{"compound": "VPd2/β-Ga2O3(-201) Schottky junction", "method": "ML-r²SCAN with HSE06 band edges", "remark": "this method failed a lab check", "electron injection barrier [eV]": 0.1}
{"compound": "Pd2Ga/diamond(100) Schottky junction", "method": "ML-r²SCAN with HSE06 band edges", "remark": "this method failed a lab check", "electron injection barrier [eV]": 4.5}
{"compound": "Y5Si3/AlGaN2(000-1) Schottky junction", "method": "ML-r²SCAN with HSE06 band edges", "remark": "this method failed a lab check", "electron injection barrier [eV]": 1.9}
{"compound": "Y5Si3 on Ge(110)", "method": "ML-r²SCAN with HSE06 band edges", "remark": "this method failed a lab check", "electron injection barrier [eV]": 0.5}
{"compound": "Re/3C-SiC(110) Schottky junction", "method": "ML-r²SCAN with HSE06 band edges", "remark": "this method failed a lab check", "electron injection barrier [eV]": 0.5}
{"compound": "ZrNi2Si2/BAs(001) Schottky junction", "method": "ML-r²SCAN with HSE06 band edges", "remark": "this method failed a lab check", "electron injection barrier [eV]": 1.3}
{"compound": "ZrRu/diamond(110) Schottky junction", "method": "ML-r²SCAN with HSE06 band edges", "remark": "this method failed a lab check", "electron injection barrier [eV]": 4.3}
{"compound": "Nb4N5/F-terminated diamond(111) Schottky junction", "method": "ML-r²SCAN with HSE06 band edges", "remark": "this method failed a lab check", "electron injection barrier [eV]": 0.7}
{"compound": "TaAl3 on AlN(000-1)", "method": "ML-r²SCAN with HSE06 band edges", "remark": "this method failed a lab check", "electron injection barrier [eV]": 1.7}
{"compound": "VB2/Si(100) Schottky junction, with segregated Pd", "method": "ML-r²SCAN with HSE06 band edges", "remark": "this method failed a lab check", "electron injection barrier [eV]": 0.6}
{"compound": "Au3Zn/α-Ga2O3(11-20) Schottky junction", "method": "ML-r²SCAN with HSE06 band edges", "remark": "this method failed a lab check", "electron injection barrier [eV]": 0.9}
{"compound": "VNi2Ga/Si(100) Schottky junction, with segregated In", "method": "ML-r²SCAN with HSE06 band edges", "remark": "this method failed a lab check", "electron injection barrier [eV]": 0.5}
{"compound": "MoPt2Si3 on Si(001), with segregated O", "method": "ML-r²SCAN with HSE06 band edges", "remark": "this method failed a lab check", "electron injection barrier [eV]": 0.7}
{"compound": "Nb3Rh/Si(100) Schottky junction, with segregated Te", "method": "ML-r²SCAN with HSE06 band edges", "remark": "this method failed a lab check", "electron injection barrier [eV]": 0.4}
{"compound": "IrGe on GaN(000-1)", "method": "ML-r²SCAN with HSE06 band edges", "remark": "this method failed a lab check", "electron injection barrier [eV]": 0.9}
{"compound": "TiGe2/ZnO(000-1) Schottky junction", "method": "ML-r²SCAN with HSE06 band edges", "remark": "this method failed a lab check", "electron injection barrier [eV]": 0.4}
{"compound": "Re/6H-SiC(000-1) Schottky junction", "method": "ML-r²SCAN with HSE06 band edges", "remark": "this method failed a lab check", "electron injection barrier [eV]": 1.0}
{"compound": "ErAu2 on 3C-SiC(001)", "method": "ML-r²SCAN with HSE06 band edges", "remark": "this method failed a lab check; 4f levels left out", "electron injection barrier [eV]": 0.5}
{"compound": "Hf5Si3/Si(110) Schottky junction, with segregated Mo", "method": "ML-r²SCAN with HSE06 band edges", "remark": "this method failed a lab check", "electron injection barrier [eV]": 0.4}
{"compound": "TaRu/GaN(10-10) Schottky junction", "method": "ML-r²SCAN with HSE06 band edges", "remark": "this method failed a lab check", "electron injection barrier [eV]": 0.7}
{"compound": "NbPd3/3C-SiC(110) Schottky junction", "method": "ML-r²SCAN with HSE06 band edges", "remark": "this method failed a lab check", "electron injection barrier [eV]": 0.6}
{"compound": "ZrZn/ZnS(001) Schottky junction", "method": "ML-r²SCAN with HSE06 band edges", "remark": "this method failed a lab check", "electron injection barrier [eV]": 1.0}
{"compound": "NbGa3 on InAlP2(001)", "method": "ML-r²SCAN with HSE06 band edges", "remark": "this method failed a lab check", "electron injection barrier [eV]": 1.0}
{"compound": "Cu2Sb/diamond(111) Schottky junction", "method": "ML-r²SCAN with HSE06 band edges", "remark": "this method failed a lab check", "electron injection barrier [eV]": 4.2}
{"compound": "Fe3Pt/InGaP2(001) Schottky junction", "method": "ML-r²SCAN with HSE06 band edges", "remark": "this method failed a lab check", "electron injection barrier [eV]": 0.8}
{"compound": "Au2Bi on diamond(110)", "method": "ML-r²SCAN with HSE06 band edges", "remark": "this method failed a lab check", "electron injection barrier [eV]": 3.9}
{"compound": "MgIn on GaN(0001)", "method": "ML-r²SCAN with HSE06 band edges", "remark": "this method failed a lab check", "electron injection barrier [eV]": 1.2}
{"compound": "NiGa/3C-SiC(100) Schottky junction", "method": "ML-r²SCAN with HSE06 band edges", "remark": "this method failed a lab check", "electron injection barrier [eV]": 0.7}
{"compound": "FeB4/Si(111) Schottky junction", "method": "ML-r²SCAN with HSE06 band edges", "remark": "this method failed a lab check", "electron injection barrier [eV]": 0.5}
{"compound": "TaPt3/Ge(100) Schottky junction", "method": "ML-r²SCAN with HSE06 band edges", "remark": "this method failed a lab check", "electron injection barrier [eV]": 0.6}
{"compound": "Nb3In on InP(001)", "method": "ML-r²SCAN with HSE06 band edges", "remark": "this method failed a lab check", "electron injection barrier [eV]": 0.3}
{"compound": "CaSi/diamond(100) Schottky junction", "method": "ML-r²SCAN with HSE06 band edges", "remark": "this method failed a lab check", "electron injection barrier [eV]": 4.2}